Estimates, from a fitted model

# ML-estimated static dielectric constant; ML-estimated bulk modulus [GPa]; ML-estimated formation enthalpy [eV atom⁻¹]; ML-estimated band gap [electron volts]; ML-estimated hardness [GPa]
MnBa2Si2Te7 | 12, 26.3, -0.89, 1.52, 1.71
HTiSe3 | 25, 28.3, -0.75, 0.69, 1.65
SnV2O6 | 37, 204, -2.29, 1.09, 11.6
TmScO3 | 23, 176, -3.94, 5.89, 9.2
Mo3Mg2LiP9O34 | 8, 49.6, -2.39, 2.76, 6.5
Li2Ca3Tl2Ge6O19 | 11, 93, -2.12, 3.57, 5.5
Co2MgO7Si2 | 8, 129, -2.54, 3.98, 9.8
CeTiTa0.8Nb0.2O6 | 41, 140, -3.42, 2.41, 7.8
Cd0.94Zn0.06O | 19, 146, -1.35, 2.57, 4.05
Ba2YbNbPr0.0054La0.0126O6.036 | 35, 137, -3.46, 3.90, 8.2
CeTeO4 | 15, 103, -2.48, 2.75, 6.9
Ge0.93Fe0.07Te | 80, 37.8, -0.18, 0.64, 1.27
Sr2DyNbPr0.0108Nd0.0072O6.04 (space group I4/m) | 30, 141, -3.41, 3.90, 7.4
InBaSbSeO8 | 10, 57, -1.80, 3.50, 3.79
Mo0.97Nb0.03O2.971 (space group P4/nmm) | 24, 60, -1.97, 2.10, 5.0
Pd2WO4 | 12, 96, -1.32, 1.52, 5.2
NaScTe2O6 | 12, 42.5, -2.00, 4.21, 3.99
NiSr2Ge2O7 | 9, 94, -2.40, 4.02, 5.3
VMn2ScO6 | 16, 126, -2.69, 1.87, 7.4
ZnRbBrSO4 | 5.7, 23.9, -1.81, 6.01, 1.62
K3As6IO10 | 9, 24.6, -1.55, 3.36, 1.52
RbLa0.7Rh0.3S2 | 11, 38.7, -1.72, 1.83, 1.97
ZnCaO2 | 14, 115, -2.52, 4.38, 5.6
TaSmGeO6 (space group Pnma) | 24, 151, -2.99, 4.23, 8.8